These calculated values have been blurred a little, so none is exact

We ran approximate HSE06 on an extra Li atom between lattice sites in the first coordination shell of the Mn-on-Ga substitution in wurtzite GaN [P63mc] and found that its complex binding energy, Mn_Ga(+1) + Li_i(+1) → Mn_Ga–Li_i(+2) is -0.37 eV.
When interstitial fluorine next to interstitial fluorine in bixbyite In2O3 [Ia-3] is calculated with approximate HSE06 (remark: F_i–F_i can rearrange into a lower defect; F_i can rearrange into a lower defect), the energy gain upon F_i(-1) + F_i(0) → F_i–F_i(-1) is 0.21 eV.
We ran approximate r2SCAN on O hopping via vacancies in YF3 [Pnma] (orthorhombic, on F's site, paired with a vacancy of F, charge 0) and found that its diffusion barrier (in all three dimensions) is 0.65 eV.
We ran approximate HSE06 on the Hf_Al-H_i complex in θ-Al2O3 and found that its transition level above valence band (+2/0) is 4.09 eV.
We ran approximate HSE06 on a complex of the La-on-Zr substitution and the Al-on-Zr substitution at nearest-neighbour separation in monoclinic ZrO2 [P21/c] (remark: the host may rearrange around Al_Zr–La_Zr(0)) and found that its binding energy (positive if they attract) (between neutral defects) is 1.68 eV.
When a complex of one P atom in place of a host In atom and Cd on the In sublattice at nearest-neighbour separation in zinc-blende InP is calculated with approximate HSE06, the binding energy with the Fermi level at mid-gap is 0.74 eV.
When Zn substituting for Ga directly beside Al on the Ga sublattice in InGaZnO4 [P2/m] (an ordered alloy) is calculated with approximate HSE06, the binding energy (positive if they attract) (Al_Ga(0) + Zn_Ga(-1) → Al_Ga–Zn_Ga(-1)) is 0.36 eV.
When a single Al atom replacing Y paired with N at a site normally held by O at nearest-neighbour distance in bixbyite Y2O3 is calculated with approximate HSE06, the (+4/+3) level measured from the valence band maximum is 1.16 eV.
When a vacancy of N next to interstitial H in wurtzite AlN is calculated with approximate HSE06 (remark: the atom fills the vacancy), the binding energy of the complex formed via v_N(+1) + H_i(+1) → v_N–H_i(+2) is 1.4 eV.
When the 1NN complex of one Si atom in place of a host Hf atom with one In atom in place of a host Hf atom in monoclinic HfO2 is calculated with approximate HSE06 (remark: some electrons of In_Hf–Si_Hf(-3) may be the host's own; some electrons of Si_Hf(-2) may be the host's own), the binding energy of the -3 complex is -0.32 eV.
We ran approximate HSE06 on the Sr-on-Hf substitution directly beside a vacancy on the O sublattice in HfZrO4 [Pc] (an ordered alloy) (remark: the host may rearrange around Sr_Hf–v_O(+2)) and found that its CBM-referenced depth of ε(+2/0) is 4.46 eV.
When the F interstitial paired with P on the C sublattice at nearest-neighbour distance in 4H-SiC is calculated with approximate HSE06 (remark: P_C–F_i(+2) is lower with its parts further apart), the (+2/0) level measured from the valence band maximum is -0.05 eV.
When the La_B–V_B complex with charge -3 in BN (zinc-blende) is calculated with approximate r2SCAN, the migration barrier (in all three dimensions) is 4.44 eV.
We ran approximate HSE06 on the S_O-Zn_Ga pair in β-Ga2O3 (remark: S_O–Zn_Ga(+5) can rearrange into a lower defect; S_O–Zn_Ga(+5) has rearranged away from the named sites; S_O–Zn_Ga(+5) may not be converged; the host may rearrange around S_O–Zn_Ga(+5); S_O(+4) may not be converged; the host may rearrange around S_O(+4)) and found that its binding energy of the complex formed via S_O(+4) + Zn_Ga(+1) → S_O–Zn_Ga(+5) is 3.16 eV.
When the As_Ge-Sb_Ge complex in germanium is calculated with approximate HSE06, the binding energy of the neutral pair is 0.28 eV.
When a nearest-neighbor pair of an O_i interstitial and aluminum on the silicon site in Si-I is calculated with approximate HSE06, the binding energy of the -1 complex is -0.57 eV.
When carbon replacing an arsenic atom paired with tellurium on the arsenic site in zinc-blende AlAs is calculated with approximate HSE06, the complex binding energy for total charge 0 is 0.45 eV.
We ran approximate HSE06 on a nearest-neighbor pair of Ga substituting for Zn and Ag in place of one Zn atom in B4 ZnO and found that its defect-pair binding energy for Ag_Zn(-1) + Ga_Zn(+1) → Ag_Zn–Ga_Zn(0) is 0.74 eV.
When the N_O-Ti_Mg complex in periclase (MgO) is calculated with approximate HSE06, the transition level for +2/+1 relative to the VBM is 0.65 eV.
When F on O's site next to a vacancy of Al in rhombohedral LaAlO3 is calculated with approximate HSE06, the Fermi-level-dependent binding energy at the conduction band's bottom is 1.11 eV.
We ran approximate r2SCAN on interstitially diffusing He in ZrN [Fm-3m] (rock-salt) and found that its diffusion barrier (in all three dimensions) is 1.2 eV.
We ran approximate r2SCAN on Fe in interstitial configuration in charge state +2 in orthorhombic Si2N2O (unpaired electrons: 4) and found that its rate-limiting migration barrier (along [0 0 1]) is 0.44 eV.
When mobile interstitial P in the +1 charge state in α-quartz SiO2 is calculated with approximate HSE06 (remark: The lowest form's or the saddle's largest moves, in the smaller cell and then in HSE06, add up to over 0.8 Å, so HSE06's value is less sure), the long-range migration barrier (along [0 0 1]) is 0.73 eV.
We ran approximate HSE06 on a N_O substitution next to a Sr_La substitution in hexagonal La2O3 and found that its binding energy (positive if they attract) (N_O(0) + Sr_La(-1) → N_O–Sr_La(-1)) is -0.3 eV.